| Crystal | Functional | Remark | Unrelaxed W_sep [J m⁻²] |
|---|---|---|---|
| crystalline TaReN2 on amorphous HfO2 with 7 O/nm² between them | ML-r²SCAN | a learned potential made the glass | 4.17 |